Machine-learning estimates, not calculations

| formula | method | remark | ideal work of separation [J/m2] |
|---|---|---|---|
| Rh(100) [Fm-3m]/Ba3Nb2O8(01-12) [R-3m] junction | surrogate r²SCAN+rVV10 | this method failed a lab check: work of separation | 0.99 |
| Fm-3m Co2MnSi(111) on P63/mmc Ti2AlN(0001) | surrogate r²SCAN+rVV10 | - | 4.88 |
| Co(0001) bonded to Re-terminated rhenium diboride-type ReB2(0001) | surrogate r²SCAN+rVV10 | this method has passed no lab check, and failed one on pairs that react | 5.21 |
| CoAl(110) bonded to Ga2O3(010) (β-gallia type) | surrogate r²SCAN+rVV10 | this method failed a lab check: a work of adhesion's change between two substrates | 2.61 |
| Ca(111) on Si-ended W5Si3(110) (W5Si3 structure) | surrogate r²SCAN+rVV10 | this method has passed no lab check, and failed one on pairs that react | 2.23 |
| Pt(111) [Fm-3m]/KDyS2(10-14) [R-3m] junction | surrogate r²SCAN+rVV10 | this method failed a lab check: work of separation | 1.47 |
| LaGa2(0001) [P6/mmm]/TiN(100) [Fm-3m] junction | surrogate r²SCAN+rVV10 | - | 1.6 |
| Pt(001) bonded to orthorhombic perovskite-type YAlO3(100) | surrogate r²SCAN+rVV10 | this method failed a lab check: a work of adhesion's change between two substrates | 1.58 |